# Surrogate-model predictions for real and hypothetical materials

Calculations on LaAgAuP2 (I-4m2) with ML-DFT (r2SCAN) yield a formation energy of -0.68 eV/atom.